Q: What does ML-GW (G₀W₀@HSE06) give for MgNi3O4 (Pm-3n)?
A: The predicted least direct gap is 3.02 eV.

Task: estimate the ML-r2SCAN+rVV10 shifted to the HSE06 gap result for BiS5ScSr2 (Cmc21).
Answer: birefringence at 589 nm 0.177

Q: What does ML-r2SCAN meta-GGA give for Sb6Sc2Sr (P21/c)?
A: The states at the Fermi level is 0.227 per eV per atom.

Q: What does ML-r2SCAN meta-GGA give for La3PdRh (C2/m)?
A: The highest plasma frequency is 2.80 eV.

Q: What does ML-r2SCAN meta-GGA give for Au5Pd3 (P-4m2)?
A: The daylight through a 10 nm film is 29.3 %.

Task: estimate the ML-r2SCAN meta-GGA result for Co6NiRh3 (P-6m2).
Answer: states at Fermi level with spin-orbit coupling 0.78 per eV per atom

Q: What does ML-r2SCAN+rVV10 shifted to the HSE06 gap give for Ag2SSb2Sr2Te5 (R3m)?
A: The refractive index at 589 nm (across c) is 5.26.

Q: What does ML-r2SCAN+rVV10 give for CuGeLa3Se7 (P63)?
A: The vibrational free energy (298 K) is -39 meV/atom.

Task: estimate the ML-r2SCAN+rVV10 result for MoSe10Ta4 (R3m).
Answer: interband ε2 (1.5 eV) 3.10

Q: What does ML-r2SCAN meta-GGA give for ClOTm (P4/nmm)?
A: The mean phonon frequency is 255 cm-1.

Q: What does ML-r2SCAN meta-GGA give for Ba7TmZn21Ga16Au3 (P3m1)?
A: The states at Fermi level with spin-orbit coupling is 0.334 per eV per atom.

Q: What does ML-r2SCAN meta-GGA give for BeO6Si3 (Cmmm)?
A: The electron Frohlich coupling is 2.06.

Q: What does ML-r2SCAN+rVV10 with HSE06 band edges give for Ba2CaWO6(101) on top of Sr2NBr(0001)?
A: The conduction offset (film less substrate) is 2.07 eV.

Q: What does ML-r2SCAN meta-GGA give for B2CoMn (Fm-3m)?
A: The spin polarisation at Fermi level is -46 %.

Task: estimate the ML-r2SCAN+rVV10 with HSE06 band edges result for YInO3(10-10) on top of GaAs(100), fit 2.
Answer: conduction offset (film less substrate) -0.50 eV

Q: What does ML-r2SCAN meta-GGA give for CsN7P4 (Pnma)?
A: The hole polaron binding is 250 meV.